Compound & Space group & System & Method & Remark & Result \\
\hline
amorphous CoYHf alloy (atomic ratio Co:Y:Hf = 79:15:6) & - & - & ML-r2SCAN & a learned potential made the glass & formation energy 0.00 eV atom⁻¹ \\
B3Ba4N6Na & Im-3m & neutral Va_Na defect, Na-rich & ML-r2SCAN & - & defect formation energy 2.46 eV \\